formula & space group & system & method & surface energy σ [J m-2] \\
\hline
Y₂Cu₅Be₂Al₃ & C2/m & (110)-oriented surface & ML-r²SCAN & 1.68 \\
OsSb₁₆B₁₆O₄₇ & P1 & (001)-oriented surface & ML-r2SCAN+rVV10 & 0.27 \\
Zr₃InS & Cmcm & (112)-oriented surface & ML-r²SCAN & 1.45 \\
Ba₂Lu₂O₅ & P2₁/c & (100)-oriented surface & ML-r²SCAN & 0.82 \\
K₂CoF₆ & Fm3̄m & (110)-oriented surface & ML-r2SCAN+U & 0.20 \\
Li₇NbO₆ & R3 & (0001)-oriented surface & ML-r²SCAN & 0.61 \\
LiScSO₃F₂ & P2₁/m & (110)-oriented surface & ML-r²SCAN & 0.45 \\
AlSb₂Te & P4/mmm & (310)-oriented surface & ML-r2SCAN+rVV10 & 0.38 \\